Predictions of a model fitted to DFT for materials that may not exist (not calculations).

At the ML-r²SCAN level, Ba$_4$AgGa (space group P4/mmm) shows a shear wave velocity of 1.42 km/s.